Machine-learning estimates, not calculations

With surrogate HSE06, we obtain for the +2 state of Ta_int in SiC in P63mc (4H) an activation energy for migration of 2.21 eV.
With ML-HSE06, we obtain for S occupying one O site adjacent to an empty O lattice site in θ-Al2O3 a binding energy (positive if they attract) (Fermi level at the valence band's top) of -1.55 eV.
With ML-HSE06, we obtain for hydrogen at an interstitial site neighboring vanadium at an interstitial site in polar orthorhombic hafnium(IV) oxide in Pca2_1 a binding energy (positive if they attract) (H_i(+1) + vanadium_i(+2) → H_i–vanadium_i(+3)) of -0.28 eV.
With surrogate HSE06, we obtain for a beryllium atom occupying a silicon site paired with an O_Si substitution in diamond cubic Si in Fd-3m (remark: shallow levels aren't counted) a location of ε(0/-1) above the valence band edge of 1.02 eV.
With ML-HSE06, we obtain for the W_Ga-Mn_i complex in α-GaN a complex binding energy, W_Ga(+2) + Mn_i(+1) → W_Ga–Mn_i(+3) of -0.41 eV.
Calculations on W_i in the +3 charge state in tetragonal ZrO2 with ML-predicted r2SCAN yield a migration barrier of 2.33 eV.
With ML-estimated HSE06, we obtain for Ba replacing an Al atom next to Hf on the Al site in wurtzite AlN in P63mc a binding energy (positive if they attract) (between neutral defects) of 4.12 eV.